ML-r²SCAN+rVV10 predicts that monoclinic YBiTe₃ in P2₁/m has an energy separation to the next conduction band of 0.13 eV.
ML-r2SCAN meta-GGA gives ZnAu2O4 in I41/a an energy separation to the next conduction band of 0.32 eV.
ML-r²SCAN+rVV10 gives rhombohedral SrCa₈Sb₆ in R3̄ an energy separation to the next conduction band of 0.27 eV.
ML-r²SCAN+rVV10 gives triclinic C₁₆H₁₈Ir₄O₂ in P1̄ an energy separation to the next conduction band of 0.27 eV.
ML-r²SCAN+rVV10 predicts that tetragonal MgAl₂Se₄ in I4̄2m has an energy separation to the next conduction band of 0.45 eV.
ML-r2SCAN meta-GGA gives monoclinic HgTeS₃ in P2₁/c an energy separation to the next conduction band of 0.03 eV.
ML-r²SCAN+rVV10 predicts that triclinic Zr₄H₈AgClN₈ in P1̄ has an energy separation to the next conduction band of 0.26 eV.
ML-r2SCAN meta-GGA gives monoclinic Sn₃O₂Br₂ in C2/m an energy separation to the next conduction band of 0.60 eV.